Machine-learning estimates, not calculations

Pm-3n V3Ge(110) on Pnma Ca3AsN(100) by ML-predicted r2SCAN+rVV10 (remark: this method failed a lab check: work of separation) → interfacial work of separation 2.64 J m-2
orthorhombic bismuth vanadate (010) on a tetragonal Ba₂ZrO₄(110) substrate by ML-predicted r2SCAN+rVV10 → interfacial work of separation 1.23 J m-2
Cu₃Au(111)/W-terminated tungsten carbide (0001) interface by ML-predicted r2SCAN+rVV10 (remark: this method has passed no lab check, and failed one on pairs that react) → interfacial work of separation 3.96 J m-2
tetragonal Hf₂Ge(211) on a fcc silver(111) substrate by ML-predicted r2SCAN+rVV10 → interfacial work of separation 2.46 J m-2
orthorhombic platinum tetrafluoride (100) on a trigonal magnesium iodide (0001) substrate by ML-predicted r2SCAN+rVV10 → interfacial work of separation 0.25 J m-2
orthorhombic BaAg₂(011) on an orthorhombic CaAg(111) substrate by ML-predicted r2SCAN+rVV10 → interfacial work of separation 1.11 J m-2
Pm-3m RuAl(110) on Fm-3m SnTe(110) by ML-predicted r2SCAN+rVV10 (remark: this method failed a lab check: work of separation) → interfacial work of separation 1.98 J m-2
cubic TbHg(100) on a perovskite gadolinium orthogallate (100) substrate by ML-predicted r2SCAN+rVV10 (remark: this method failed a lab check: work of separation) → interfacial work of separation 1.99 J m-2
tetragonal CoPt(101) on a 1T-PtTe₂(0001) substrate by ML-predicted r2SCAN+rVV10 → interfacial work of separation 1.62 J m-2
Ni(001) on Bi2O3(−101) (bismite structure) by ML-predicted r2SCAN+rVV10 (remark: this method failed a lab check: a work of adhesion's change between two substrates) → interfacial work of separation 1.41 J m-2
tetragonal CuBSe₂(110) on a zircon-type calcium chromate (101) substrate by ML-predicted r2SCAN+rVV10 → interfacial work of separation 0.84 J m-2
hcp lutetium(101̄1) on a cubic V₃Ge(100) substrate by ML-predicted r2SCAN+rVV10 → interfacial work of separation 3.39 J m-2
tetragonal yttrium disilicide (103) on a cubic aluminum phosphide (110) substrate by ML-predicted r2SCAN+rVV10 (remark: this method failed a lab check: work of separation) → interfacial work of separation 0.95 J m-2
hexagonal magnesium telluride (112̄0) on a monoclinic Bi₂Se₃O₁₀(100) substrate by ML-predicted r2SCAN+rVV10 → interfacial work of separation 0.53 J m-2
P6/mmm BaAg5(0001) on I4/mcm Ta2Si(112) by ML-predicted r2SCAN+rVV10 → interfacial work of separation 2.54 J m-2
trigonal tantalum hemicarbide (0001) on a tetragonal iron platinum (101) substrate by ML-predicted r2SCAN+rVV10 → interfacial work of separation 5.08 J m-2